These calculated values have been blurred a little, so none is exact

monoclinic hafnium oxide, Nb_Hf–C_O complex by approximate HSE06 (remark: C_O–Nb_Hf(+5) may not be converged) => pair binding energy (C_O[+4] + Nb_Hf[+1] -> (C_O-Nb_Hf)[+5], > 0 is attractive) -0.55 eV
wurtzite gallium nitride, V_Ga–Al_Ga complex by approximate HSE06 => pair binding energy (Al_Ga[0] + V_Ga[+1] -> (Al_Ga-V_Ga)[+1], > 0 is attractive) -0.31 eV